{"formula": "C2NTi3", "sg": "P-3m1", "xc": "ML-r2SCAN", "ratio of absorption cross-section to particle volume for a small sphere suspended in water at wavelengths of 400 to 700 nm [μm²/μm³]": 10.8}
{"formula": "InLa2NRu", "sg": "P4/mmm", "xc": "ML-r2SCAN", "ratio of absorption cross-section to particle volume for a small sphere suspended in water at wavelengths of 400 to 700 nm [μm²/μm³]": 23.2}